These calculated values have been blurred a little, so none is exact.

Approximate HSE predicts the complex binding energy for neutral pair from neutral constituents (> 0 is attractive) for the Ti-Ge pair (TiGa–GeGa) in beta-gallium oxide to be -0.01 eV.
The band offset CBM(second layer) − CBM(first layer) obtained with approximate HSE06+SOC for In0.1875Al0.8125As/AlAs0.8125Sb0.1875 on In0.75Al0.25P(001) is -0.05 eV.
The approximate r2SCAN (VASP, on a learned potential's structure, coarse mesh, grain ang: 14, relaxed ang: 10) number for the segregation energy normalized by the number of defects of a Mo Σ13(510) GB with S substituted for Mo at the open site is -0.8 eV.
Our approximate PBE0 estimate of the complex binding energy for C_{O} (q = -2) + Ta_{Hf} (q = -3) ⇌ (C_{O}–Ta_{Hf}) (q = -5) (> 0 is attractive) for the Ta-C pair (TaHf–CO) in ferroelectric orthorhombic hafnium oxide (remark: some electrons of C_O–Ta_Hf(-5) may be the host's own; C_O–Ta_Hf(-5) may not be converged; some electrons of Ta_Hf(-3) may be the host's own) is -0.55 eV.
For As on Si's site next to Sc on Si's site in 4H-SiC (P63mc), we find the approximate r²SCAN (+/0) defect level above the top of the valence band to be about 0.2 eV.
Using approximate PBE0, we find that the (0/-) defect level above the top of the valence band for the Si-Nb pair (SiZr–NbZr) in monoclinic zirconia (P21/c, No. 14) is about 5.0 eV.
For the Ge/Si0.25Ge0.75(001) heterojunction with an interfacial Ge or Si atom replaced by P (0.79×10¹⁴ cm⁻²) (remark: the alloy is an ordered stand-in), we find the approximate r²SCAN solute segregation energy ΔE_seg referenced to a bulk-like site in Ge to be about 0.0 eV.
System: migration of the C_{O}–V_{O} pair in Al2O3 (alumina) (C2/m, No. 12, θ-phase, doubly negative) (remark: At the highest saddle the closed shell isn't the lowest electronic state); functional: approximate HSE; Em along [0 1 0]: 3.8 eV.
[approximate HSE] The complex binding energy for V_{F} (q = 0) + V_{F} (q = 0) ⇌ (V_{F}–V_{F}) (q = 0) (> 0 is attractive) for a fluorine divacancy (VF–VF) in alpha-calcium fluoride is 0.6 eV.
The approximate HSE functional places the peak energy of the highest guest-atom jump for migration of the Y_{Ti}–V_{Ti} pair in TiO2 (titanium dioxide) (I41/amd, No. 141, anatase, net charge -5) (remark: The guest and the vacancy have formal charges of one sign, so they may repel, and be kept together only by the definition) at 1.88 eV.
The approximate HSE result for the (+/0) defect level above the top of the valence band of an Al-site vacancy (VAl) in alpha-alumina (remark: the host may rearrange around v_Al(+1); v_Al can rearrange into a lower defect) is about 0.5 eV.
Modelling Sn on Si's site next to interstitial Cu in diamond cubic Si (Fd-3m) with approximate HSE, one finds that the complex binding energy for Fermi energy at the conduction band edge (> 0 is attractive) is -0.26 eV.
